Estimates, from a fitted model

Columns: ML-estimated band gap [eV]; ML-estimated Debye temperature [K]; ML-estimated bulk modulus K [GPa]; ML-estimated volume per atom [Å³]
PbMn0.4Hf0.6S3 is 1.3 210 52 22.8
As2BaCl2K2O6 is 5.1 270 32.4 18.87
Cd3H2O2 (space group I2_13) is 2.0 220 47.5 13.82
Cs3Nb2O11 is 3.7 200 27.4 18.96
Fe0.92Al0.08BiSe3O9 is 2.5 280 44.4 14.55
FeGdO6Te is 2.4 440 146 12.50
Ce0.8Hf0.2Zr2Se6 is 0.72 210 38.9 25.5
Pd0.3Fe0.7S is 0.57 280 66 17.47